{"compound": "rhombohedral Sc3Pd8Ir", "space_group": "R3m", "method": "ML-DFT-r2SCAN", "current spin polarization [%]": 3}
{"compound": "tetragonal Ni12Sr3Ge", "space_group": "P4/mmm", "method": "ML-DFT-r2SCAN", "current spin polarization [%]": 29}
{"compound": "monoclinic Mn2Co8Ni15Pt9", "space_group": "C2/m", "method": "ML-DFT-r2SCAN", "current spin polarization [%]": 67}
{"compound": "GdPtCd", "space_group": "P-62m", "method": "ML-DFT-r2SCAN", "current spin polarization [%]": 5}
{"compound": "HfCoRhBa", "space_group": "Pmmm", "method": "ML-DFT-r2SCAN", "current spin polarization [%]": 17}
{"compound": "tetragonal In3Co5Re6Ge7", "space_group": "P-4", "method": "ML-DFT-r2SCAN", "current spin polarization [%]": -1}
{"compound": "monoclinic Ce2SmN3", "space_group": "Cm", "method": "ML-DFT-r2SCAN", "remark": "4f moments left out", "current spin polarization [%]": -25}
{"compound": "orthorhombic La4Al2TlCu2", "space_group": "Cccm", "method": "ML-DFT-r2SCAN", "current spin polarization [%]": 1}